Machine-learning estimates for materials that may not exist

According to an ML model of a dielectric-dependent hybrid with spin–orbit coupling, BiAl0.75Sc0.25O3/SrZr0.75Hf0.25O3 on KNbO3(001) (remark: this method failed a lab check) has a valence band offset (BiAl₀.₇₅Sc₀.₂₅O₃ relative to SrZr₀.₇₅Hf₀.₂₅O₃) of 1.08 eV.
At the ML model of a dielectric-dependent hybrid with spin–orbit coupling level, β-Al0.25In0.25Ga1.5O3/β-Al0.75Ga1.25O3 on β-Al1.5In0.25Ga0.25O3(001) (remark: this method failed a lab check) shows a valence band offset (β-Al₀.₂₅In₀.₂₅Ga₁.₅O₃ relative to β-Al₀.₇₅Ga₁.₂₅O₃) of 0.11 eV.
At the ML model of a dielectric-dependent hybrid with spin–orbit coupling level, a β-Al₁.₅In₀.₂₅Ga₀.₂₅O₃/β-AlGaO₃ heterostructure on a (010) β-In₀.₂₅Ga₁.₇₅O₃ substrate (remark: this method failed a lab check) shows a valence band offset (β-Al₁.₅In₀.₂₅Ga₀.₂₅O₃ relative to β-AlGaO₃) of -0.20 eV.
At the ML model of a dielectric-dependent hybrid with spin–orbit coupling level, a Ca₀.₅Pb₀.₅HfO₃/Ba₀.₅Sr₀.₅ZrO₃ heterostructure on a (001) LaYO₃ substrate (remark: this method failed a lab check) shows a valence band offset (Ca₀.₅Pb₀.₅HfO₃ relative to Ba₀.₅Sr₀.₅ZrO₃) of 1.22 eV.
According to an ML model of a dielectric-dependent hybrid with spin–orbit coupling, an AgTaO₃/SrSnO₃ heterostructure on a (001) GdScO₃ substrate (remark: this method failed a lab check) has a valence band offset (AgTaO₃ relative to SrSnO₃) of 1.23 eV.
At the ML model of a dielectric-dependent hybrid with spin–orbit coupling level, β-Al0.5In0.25Ga1.25O3/β-Al0.75In0.25GaO3 on β-Al1.25Ga0.75O3(001) (remark: this method failed a lab check) shows a valence band offset (β-Al₀.₅In₀.₂₅Ga₁.₂₅O₃ relative to β-Al₀.₇₅In₀.₂₅GaO₃) of 0.10 eV.
According to an ML model of a dielectric-dependent hybrid with spin–orbit coupling, Ca0.5Pb0.5HfO3/KNbO3 on SrZr0.75Ti0.25O3(001) (remark: this method failed a lab check) has a valence band offset (Ca₀.₅Pb₀.₅HfO₃ relative to KNbO₃) of 0.75 eV.
According to an ML model of a dielectric-dependent hybrid with spin–orbit coupling, a PbZr₀.₂₅Sn₀.₇₅O₃/BaHf₀.₇₅Ti₀.₂₅O₃ heterostructure on a (001) LaYO₃ substrate (remark: this method failed a lab check) has a valence band offset (PbZr₀.₂₅Sn₀.₇₅O₃ relative to BaHf₀.₇₅Ti₀.₂₅O₃) of 0.54 eV.
According to an ML model of a dielectric-dependent hybrid with spin–orbit coupling, a β-In₀.₂₅Ga₁.₇₅O₃/β-In₀.₅Ga₁.₅O₃ heterostructure on a (001) β-Al₁.₂₅Ga₀.₇₅O₃ substrate (remark: this method failed a lab check) has a valence band offset (β-In₀.₂₅Ga₁.₇₅O₃ relative to β-In₀.₅Ga₁.₅O₃) of -0.14 eV.
At the ML model of a dielectric-dependent hybrid with spin–orbit coupling level, a LaAl₀.₇₅Sc₀.₂₅O₃/AgNbO₃ heterostructure on a (001) NaTaO₃ substrate (remark: this method failed a lab check) shows a valence band offset (LaAl₀.₇₅Sc₀.₂₅O₃ relative to AgNbO₃) of -1.02 eV.
At the ML model of a dielectric-dependent hybrid with spin–orbit coupling level, a KTaO₃/LaGa₀.₇₅Sc₀.₂₅O₃ heterostructure on a (001) SrSnO₃ substrate (remark: this method failed a lab check) shows a valence band offset (KTaO₃ relative to LaGa₀.₇₅Sc₀.₂₅O₃) of 0.01 eV.
According to an ML model of a dielectric-dependent hybrid with spin–orbit coupling, LaAl0.25Y0.75O3/La0.5Bi0.5InO3 on LaLuO3(001) (remark: this method failed a lab check) has a valence band offset (LaAl₀.₂₅Y₀.₇₅O₃ relative to La₀.₅Bi₀.₅InO₃) of -0.56 eV.
At the ML model of a dielectric-dependent hybrid with spin–orbit coupling level, a SrZr₀.₂₅Hf₀.₇₅O₃/Ba₀.₅Pb₀.₅Hf₀.₇₅Ti₀.₂₅O₃ heterostructure on a (001) PbHf₀.₂₅Ti₀.₇₅O₃ substrate (remark: this method failed a lab check) shows a valence band offset (SrZr₀.₂₅Hf₀.₇₅O₃ relative to Ba₀.₅Pb₀.₅Hf₀.₇₅Ti₀.₂₅O₃) of -1.04 eV.
At the ML model of a dielectric-dependent hybrid with spin–orbit coupling level, a Ba₀.₅Sr₀.₅TiO₃/CaHfO₃ heterostructure on a (001) Sr₀.₅Ca₀.₅HfO₃ substrate (remark: this method failed a lab check) shows a valence band offset (Ba₀.₅Sr₀.₅TiO₃ relative to CaHfO₃) of 0.85 eV.
At the ML model of a dielectric-dependent hybrid with spin–orbit coupling level, a Ba₀.₅Sr₀.₅Hf₀.₅Sn₀.₅O₃/Ba₀.₅Sr₀.₅ZrO₃ heterostructure on a (001) K₀.₅Ag₀.₅Nb₀.₇₅Sb₀.₂₅O₃ substrate (remark: this method failed a lab check) shows a valence band offset (Ba₀.₅Sr₀.₅Hf₀.₅Sn₀.₅O₃ relative to Ba₀.₅Sr₀.₅ZrO₃) of -0.17 eV.
According to an ML model of a dielectric-dependent hybrid with spin–orbit coupling, a β-In₀.₅Ga₁.₅O₃/β-Al₁.₂₅Ga₀.₇₅O₃ heterostructure on a (010) β-Al₀.₇₅Ga₁.₂₅O₃ substrate (remark: this method failed a lab check) has a valence band offset (β-In₀.₅Ga₁.₅O₃ relative to β-Al₁.₂₅Ga₀.₇₅O₃) of 0.17 eV.
According to an ML model of a dielectric-dependent hybrid with spin–orbit coupling, a BaTiO₃/LaScO₃ heterostructure on a (001) SrTiO₃ substrate (remark: this method failed a lab check) has a valence band offset (BaTiO₃ relative to LaScO₃) of 0.22 eV.
According to an ML model of a dielectric-dependent hybrid with spin–orbit coupling, a LaGa₀.₂₅Sc₀.₇₅O₃/SrZrO₃ heterostructure on a (001) BaHf₀.₅Ge₀.₅O₃ substrate (remark: this method failed a lab check) has a valence band offset (LaGa₀.₂₅Sc₀.₇₅O₃ relative to SrZrO₃) of 0.57 eV.
According to an ML model of a dielectric-dependent hybrid with spin–orbit coupling, a β-Al₀.₅In₀.₂₅Ga₁.₂₅O₃/β-AlIn₀.₂₅Ga₀.₇₅O₃ heterostructure on a (001) β-AlIn₀.₂₅Ga₀.₇₅O₃ substrate (remark: this method failed a lab check) has a valence band offset (β-Al₀.₅In₀.₂₅Ga₁.₂₅O₃ relative to β-AlIn₀.₂₅Ga₀.₇₅O₃) of 0.21 eV.
According to an ML model of a dielectric-dependent hybrid with spin–orbit coupling, a β-Al₀.₂₅In₀.₅Ga₁.₂₅O₃/β-AlIn₀.₂₅Ga₀.₇₅O₃ heterostructure on a (001) β-In₀.₅Ga₁.₅O₃ substrate (remark: this method failed a lab check) has a valence band offset (β-Al₀.₂₅In₀.₅Ga₁.₂₅O₃ relative to β-AlIn₀.₂₅Ga₀.₇₅O₃) of 0.23 eV.
According to an ML model of a dielectric-dependent hybrid with spin–orbit coupling, a SrTiO₃/SrZr₀.₅Sn₀.₅O₃ heterostructure on a (001) SrTiO₃ substrate (remark: this method failed a lab check) has a valence band offset (SrTiO₃ relative to SrZr₀.₅Sn₀.₅O₃) of 1.00 eV.
At the ML model of a dielectric-dependent hybrid with spin–orbit coupling level, a β-Al₁.₅In₀.₅O₃/β-Al₁.₂₅Ga₀.₇₅O₃ heterostructure on a (010) β-Al₀.₇₅Ga₁.₂₅O₃ substrate (remark: this method failed a lab check) shows a valence band offset (β-Al₁.₅In₀.₅O₃ relative to β-Al₁.₂₅Ga₀.₇₅O₃) of -0.15 eV.
At the ML model of a dielectric-dependent hybrid with spin–orbit coupling level, a Sr₀.₅Pb₀.₅Zr₀.₂₅Hf₀.₇₅O₃/Y₀.₅Bi₀.₅ScO₃ heterostructure on a (001) CaTiO₃ substrate (remark: this method failed a lab check) shows a valence band offset (Sr₀.₅Pb₀.₅Zr₀.₂₅Hf₀.₇₅O₃ relative to Y₀.₅Bi₀.₅ScO₃) of -0.16 eV.
At the ML model of a dielectric-dependent hybrid with spin–orbit coupling level, a SrZr₀.₇₅Ti₀.₂₅O₃/BaSnO₃ heterostructure on a (001) SrHf₀.₅Ti₀.₅O₃ substrate (remark: this method failed a lab check) shows a valence band offset (SrZr₀.₇₅Ti₀.₂₅O₃ relative to BaSnO₃) of 0.31 eV.